Machine-learning estimates, not calculations

- ZrAl3(001) (I4/mmm)/YSe(100) (Fm-3m): surrogate r2SCAN+rVV10 work of separation 1.93 J/m^2